Learned estimates of DFT results for possibly hypothetical materials:

| crystal | space group | system | theory | remark | result |
|---|---|---|---|---|---|
| Ag₂ScInS₄ | I4̄ | - | ML-r2SCAN meta-GGA | - | phonon free energy Fph(600 K) -177 meV per atom |
| CuGa2AsSe2 | I-4m2 | P on Se's site, in the growth that favours it most | ML-r²SCAN with HSE06 band edges | further charges may be stable | ΔEf(q = -1) with the Fermi energy at the VBM 1.17 eV |
| Sc₂AgZn₁₆ | R3m | - | ML-r2SCAN meta-GGA | - | imaginary part of the interband dielectric function at 5 eV 5.39 |
| Ba₆Ag₃Pd₂Au₆ | Immm | - | ML-r2SCAN meta-GGA | - | reflectance at 450 nm 41.1 % |